Machine-learning estimates, not calculations

compound & space group & system & theory & binding energy (positive if they attract) (Fermi level at mid-gap) [eV] \\
\hline
α-quartz SiO2 & P3221 & Ge on Si's site next to Li on Si's site & estimated HSE06 & 0.25 \\